Please note that all values here are machine-learned estimates of the indicated method's results, not actual calculations or measurements. Some random noise has been added.

As for the nearest-neighbour pair of a vacancy on the S sublattice and As occupying one S site in bulk 2H-WS2, the binding energy (cost of moving the two defects far apart, all species neutral) with estimated HSE06 comes out at 0.59 eV.
The estimated HSE06 functional places the neutral-state binding energy for Cl at a site normally held by P with an extra Cl atom between lattice sites as its nearest neighbour in GaP (F-43m) at 3.17 eV.
The value we adopt for the estimated HSE06 defect-pair binding energy of the Sn_Ge substitutional defect and a single Ag atom replacing Ge side by side in SiGe (remark: all defects neutral) is about 0.1 eV.
With exchange and correlation described by estimated HSE06, the binding energy (neutral pair relative to its separate neutral parts, positive if bound) for N at a site normally held by Si and interstitial Ru side by side in SiGe, ordered as zinc blende (the real alloy is random) is about 0.92 eV.
Estimated HSE06 predicts the neutral-interstitial binding energy for the C_i defect held at a vacancy with two Ga on neighbouring lattice sites in germanium to be about 5.3 eV.
The value we adopt for the estimated r2SCAN+rVV10 work of separation (relaxed separated slabs minus the joined interface, per unit area, with the impurity on its preferred side) of an overlayer of Pt(111) on ReO3(110) (rhenium trioxide structure) with B at 12.6 atoms per nm² at the buried interface (remark: this method has passed no lab check, and failed one on pairs that react) is 1.6 J/m2.
In the estimated HSE06 description of zinc-blende InP with Bi at a site normally held by P sitting right next to the Mg_In substitutional defect, the pair dissociation energy (energy needed to split the neutral pair into isolated neutral defects) is 0.5 eV.
In the estimated r2SCAN description of the Ti interstitial at the interface between IrSi and Si(110) (remark: an idealized interface), the segregation energy (final minus initial energy as the dopant leaves the semiconductor interior for the best interface site) is -1.70 eV.
Note on interstitial S in the first coordination shell of interstitial Li in silicon: pairing energy (isolated neutral defects minus neutral pair, positive if bound) with estimated HSE06 is 0.47 eV.
System: substitutional Zn on the Ga site as a nearest neighbour of one Pd atom in place of a host Ga atom in InGaAs2 (P-4m2); functional: estimated HSE06; pair dissociation energy (energy needed to split the neutral pair into isolated neutral defects): 0.41 eV.
At the estimated r2SCAN level, the interfacial segregation energy (energy at the preferred interface site, taking the semiconductor interior as zero) for substitutional Sn located at the Si(001)/NbGe2 boundary (remark: an idealized interface) is -0.58 eV.
Evaluating the trapping energy (energy released when the neutral cluster binds one more neutral interstitial) for N at an interstitial site trapped by the vacancy-dopant cluster Al4V in silicon with estimated HSE06 gives 5.3 eV.
